Neural-network predictions for real and hypothetical materials

Task: estimate the ML-r²SCAN result for triclinic KEuNb₄Bi₆O₂₁ (space group P1, No. 1).
Answer: average volume per atom 14 A^3/atom

Q: What does ML-r²SCAN give for Lu4Zr3O12 (space group R3)?
A: The average volume per atom is 13 A^3/atom.